Estimated by a model fitted to DFT

crystal  space group  case  theory  result
wurtzite BeO  P63mc  complex of Sc at a site normally held by Be and W on the Be sublattice at nearest-neighbour separation  ML-HSE06  defect-pair binding energy for Sc_Be(+1) + W_Be(+1) → Sc_Be–W_Be(+2) -0.36 eV
wurtzite GaN  P63mc  Sr at a site normally held by Ga and a single N interstitial on neighbouring sites  estimated HSE06  pair binding energy (Sr_Ga(0) + N_i(+1) → Sr_Ga–N_i(+1)) 1.2 eV
m-hafnia  -  interstitial vanadium atom paired with an interstitial Li atom  estimated HSE06  E_bind (energy cost of separating the pair) for Li_{i} (q = +1) + vanadium_{i} (q = +3) ⇌ (Li_{i}–vanadium_{i}) (q = +4) -0.41 eV
zinc-blende GaAs  -  sulfur replacing an arsenic atom next to a lithium interstitial  estimated HSE06  binding energy for E_F pinned at the conduction band's bottom -0.03 eV
β-Si3N4  -  complex of B at a Si site and C in place of one Si atom  ML-HSE06  pair binding energy at total charge -1 0.07 eV
wurtzite ZnO  -  single Sn atom replacing Zn next to one S atom in place of a host O atom  ML-predicted HSE06  pair binding energy at total charge 0 -0.01 eV
InGaZnO4  P2/m  Y_Ga-O_i complex, an ordered alloy  ML-HSE06  binding energy (positive if they attract) (Y_Ga(0) + O_i(+1) → Y_Ga–O_i(+1)) 0.35 eV
c-Si  -  Ag_Si-Cr_i complex  ML-HSE06  fixed-charge binding energy (q = -1) 1.64 eV
α-Al2O3  -  Ag_Al-Cl_O pair  ML-estimated HSE06  complex binding energy with E_F at mid-gap 1.67 eV
quartz (SiO2)  P3221  cadmium atom occupying a silicon site beside aluminum at a silicon site  ML-HSE06  binding energy for E_F pinned at mid-gap -1.4 eV
MgO  Fm-3m  nearest-neighbor pair of a vacancy on the O site and Fe substituting for Mg  estimated HSE06  pair binding energy for a Fermi level at the conduction band's bottom 0.78 eV
HfZrO4  Pc  Sc_Hf-V_Zr complex, an ordered alloy  estimated HSE06  binding energy for Sc_Hf(-1) + v_Zr(0) → Sc_Hf–v_Zr(-1) 0.35 eV
c-In2O3  -  Ca substituting for In adjacent to a single Sn atom replacing In  ML-estimated HSE06  stabilization energy of the pair in Ca_In(-1) + Sn_In(+1) → Ca_In–Sn_In(0) 0.47 eV
In0.5Ga0.5As, with In and Ga in alternate (001) planes (the real alloy is mostly random)  -  Y replacing a Ga atom paired with Zn replacing a Ga atom  surrogate HSE06  binding energy for all-neutral constituents 0.05 eV
zircon-type ZrSiO4  -  Hf on Si's site next to Hf on Si's site  ML-HSE06  energy released by the reaction Hf_Si(+1) + Hf_Si(+1) → Hf_Si–Hf_Si(+2) 0.05 eV
β-Ga2O3  -  complex of a Ge atom occupying a Ga site and an extra, interstitial F atom  surrogate HSE06  binding energy of the complex formed via Ge_Ga(+1) + F_i(+1) → Ge_Ga–F_i(+2) -0.43 eV